Surrogate-model predictions

{"formula": "Bi(0001) deposited on CoGa(110)", "xc": "surrogate r2SCAN+rVV10", "work per unit area to separate the interface into two free surfaces [J m-2]": 1.17}
{"formula": "P-31m Ta2N(0001) on P-31m PbSb2O6(11-20)", "xc": "surrogate r2SCAN+rVV10", "remark": "this method failed a lab check: work of separation", "work per unit area to separate the interface into two free surfaces [J m-2]": 4.9}
{"formula": "In(001) deposited on MgSe(100)", "xc": "surrogate r2SCAN+rVV10", "remark": "this method failed a lab check: work of separation", "work per unit area to separate the interface into two free surfaces [J m-2]": 0.44}
{"formula": "Pnma GeSe(100) on R-3m NaLuS2(0001)", "xc": "surrogate r2SCAN+rVV10", "work per unit area to separate the interface into two free surfaces [J m-2]": 0.35}
{"formula": "Ta5N6(0001) deposited on FeNi(101)", "xc": "surrogate r2SCAN+rVV10", "work per unit area to separate the interface into two free surfaces [J m-2]": 3.06}
{"formula": "Ta2C(0001) deposited on RuB2(100)", "xc": "surrogate r2SCAN+rVV10", "work per unit area to separate the interface into two free surfaces [J m-2]": 5.25}
{"formula": "Li(110) on a Si-terminated Ti3SiC2(0001) substrate", "xc": "surrogate r2SCAN+rVV10", "remark": "this method has passed no lab check, and failed one on pairs that react", "reversible work per unit area to separate the interface into two free surfaces [J m-2]": 2.39}
{"formula": "Pm-3m VTc(110) on P42/mnm TiO2(110)", "xc": "surrogate r2SCAN+rVV10", "remark": "this method failed a lab check: work of separation", "work per unit area to separate the interface into two free surfaces [J m-2]": 2.23}
{"formula": "Pnma SrNbO3(010) on C2/m Sr2Ru3O10(10-1)", "xc": "surrogate r2SCAN+rVV10", "work per unit area to separate the interface into two free surfaces [J m-2]": 4.07}
{"formula": "Ru(0001) on a Ti2N(110) substrate", "xc": "surrogate r2SCAN+rVV10", "remark": "this method has passed no lab check, and failed one on pairs that react", "reversible work per unit area to separate the interface into two free surfaces [J m-2]": 3.95}
{"formula": "BaNb7O9(001) deposited on Li3NbO4(100)", "xc": "surrogate r2SCAN+rVV10", "remark": "this method failed a lab check: work of separation", "work per unit area to separate the interface into two free surfaces [J m-2]": 1.59}
{"formula": "ScGe(001) deposited on Cu3Al(100)", "xc": "surrogate r2SCAN+rVV10", "work per unit area to separate the interface into two free surfaces [J m-2]": 2.13}